Learned estimates of DFT results for real and hypothetical materials (not first-principles results)

Ba2 H7 Na3 in I4/mmm, #139 by ML-r2SCAN, of the electrons alone, at long wavelengths => index of refraction (n) 1.85
AgInO(SeO4) in C2/c by ML-r²SCAN => index of refraction (n) 1.94
Mg1 N4 P2 in I-4, #82 by ML-r2SCAN, of the electrons alone, at long wavelengths => index of refraction (n) 2.01
Mo1 O8 Te1 Zr1 in P3m1, #156 by ML-r2SCAN and r2SCAN+rVV10 => index of refraction (n) 1.96
NaAl(SeS4)2 in R-3c by ML-HSE06 => index of refraction (n) 2.26
K2Na12Si3Mo2O16 in P1 by ML-r²SCAN => index of refraction (n) 1.69
Pd(OAc)2 (PdH6C4O4) in P21/m, #11 by ML-HSE06 => index of refraction (n) 1.649
Cs2 Se5 Sn1 in P-1, #2 by ML-HSE06 => index of refraction (n) 2.18
Sc4O7 in P-1 by ML-HSE06 => index of refraction (n) 2.03
selenate jarosite RbFe3(SeO4)2(OH)6 by ML-r2SCAN+U and HSE06 => index of refraction (n) 1.79
Fe1 Mg1 O12 Si4 Sr2 in C2, #5 by ML-r2SCAN+U and HSE06 => index of refraction (n) 1.70
Fe1 Na1 O8 Ti3 in Cm, #8 by ML-HSE06 => index of refraction (n) 2.19
Cr1 O4 Sr2 in I4/mmm, #139 by ML-r²SCAN => index of refraction (n) 2.35
Ag4 O4 Ti1 in P-1, #2 by ML-HSE06, of the electrons alone, at long wavelengths => index of refraction (n) 2.28
Ca2La4Ti2S9O3 in P21 by ML-HSE06 => index of refraction (n) 2.43
Co1 Ir1 Mg3 O6 in C2/c, #15 by ML-HSE06 => index of refraction (n) 2.08